Estimates from a network trained on simulations for real and hypothetical materials

Re4NbGeAl2 in I4/mcm, No. 140; ML-DFT-r2SCAN; universal anisotropic index 0.31
BaSr3In12 intermetallic in P4/mmm, No. 123; ML-DFT-r2SCAN; universal anisotropic index 0.110
Mn6Co5Sn intermetallic in Cmmm, No. 65; ML-DFT-r2SCAN; universal anisotropic index 0.70
strontium beryllium phosphide (SrBe2P2) in P-3m1, No. 164; ML-r2SCAN+rVV10; universal anisotropic index 0.32